{"compound": "CoAuZn6", "space_group": "Fmmm", "method": "ML-r2SCAN", "interband ε2 (1 eV)": 43.5}
{"compound": "CaW3ReN5 (calcium tungsten rhenium nitride)", "space_group": "P4mm", "method": "ML-r2SCAN+rVV10", "Young's modulus [GPa]": 415}
{"compound": "FeNbS3", "space_group": "P21/m", "method": "ML-r2SCAN+rVV10", "isochoric specific heat at 298 K [J/(g K)]": 0.451}
{"compound": "Ba2CaGe6N6O6", "space_group": "R-3", "system": "at 300 K", "method": "ML-r2SCAN", "isochoric heat capacity [MJ/(m³ K)]": 2.12}
{"compound": "BEr3NiS7", "space_group": "P63", "method": "ML-r2SCAN and HSE06", "largest thickness coupling k2 [%]": 5.03}
{"compound": "Co-Zn-Ga compound CoZnGa2", "space_group": "C2/m", "method": "ML-r2SCAN", "elastic constant (C66) [GPa]": 67.1}
{"compound": "LuScSnSe (lutetium scandium tin selenide)", "space_group": "R-3m", "method": "ML-r2SCAN", "isochoric specific heat at 298 K [J/(g K)]": 0.230}
{"compound": "BiS3Si", "space_group": "P-31m", "system": "at 300 K", "method": "ML-r2SCAN+rVV10", "frequency below which heat is carried (50%) [cm-1]": 30.2}
{"compound": "AlTiSe3", "space_group": "P212121", "method": "ML-r2SCAN+rVV10", "vibrational free energy (298 K) [meV/atom]": -16}
{"compound": "Y2SeO2", "space_group": "C2/c", "method": "ML-r2SCAN+rVV10", "elastic constant (C13) [GPa]": 63}
{"compound": "Ca2Ge4O13PbZn", "space_group": "Cc", "method": "ML-r2SCAN", "electron mass (along c) [m_e]": 0.40}
{"compound": "Cr3F22GeV2", "space_group": "I-4", "system": "at 300 K", "method": "ML-r2SCAN+U", "median lifetime (heat carriers) [ps]": 5.6}